Calculated results with some random noise added

We ran approximate HSE06 on Mg substituting for Ti adjacent to a vacancy on the O sublattice in rutile TiO2 (remark: sensitive to the host's soft mode) and found that its fixed-charge binding energy (q = 0) is 0.14 eV.
We ran approximate HSE06 on a nearest-neighbor pair of substitutional Si on the Y sublattice and Al replacing an Y atom in cubic Y2O3 in Ia-3 and found that its association energy for Al_Y(+1) + Si_Y(+1) → Al_Y–Si_Y(+2) is 0.77 eV.
When lithium at a gallium site beside fluorine on the oxygen site in β-Ga2O3 is calculated with approximate HSE06, the pair binding energy at total charge +1 is 0.64 eV.
When one La atom in place of a host Zr atom with the Sr_Hf substitutional defect as its nearest neighbour in Hf0.5Zr0.5O2 in hafnia's polar orthorhombic form, with Hf and Zr in alternate (001) planes is calculated with approximate HSE06, the binding energy (Fermi level at mid-gap) is -0.3 eV.
We ran approximate hybrid DFT (HSE06) on a vanadium substitutional on Si complexed with a C interstitial in 4H-silicon carbide and found that its binding energy (positive if they attract) (vanadium_Si(+1) + C_i(+2) → vanadium_Si–C_i(+3)) is 0.63 eV.
We ran approximate HSE06 on a V_Te vacancy paired with a H_i interstitial in zinc-blende CdTe in F-43m and found that its binding energy (positive if they attract) (v_Te(0) + H_i(+1) → v_Te–H_i(+1)) is 1.59 eV.
When the Mg-on-Hf substitution in the first coordination shell of one Y atom in place of a host Hf atom in monoclinic HfO2 is calculated with approximate HSE06, the association energy for Mg_Hf(0) + Y_Hf(-1) → Mg_Hf–Y_Hf(-1) is -0.22 eV.
We ran approximate HSE06 on the O vacancy paired with an empty Zr lattice site at nearest-neighbour distance in zircon, ZrSiO4 (remark: v_Zr(-4) may not be converged) and found that its binding energy (positive if they attract) (Fermi level at mid-gap) is 4.01 eV.